Re(0001) on WO3(001) (monoclinic tungsten trioxide structure) by ML-r2SCAN+rVV10 with HSE06 band edges → electron barrier 0.2 eV
NaPS6 (Cc) by ML-DFT (r2SCAN) → bulk modulus 12 GPa
monolayer BiOI contacted by Ni(111) by ML-r2SCAN+rVV10 with HSE06 band edges (remark: this method failed a lab check) → electron barrier -0.6 eV
amorphous SiO₂/HfO₂ stack with an oxide layer whose cations are 75% radium and 25% aluminum by ML-DFT (r2SCAN) (remark: a learned potential made the glass; this method failed a lab check; the HfO2 is largely crystalline) → threshold shift -0.88 V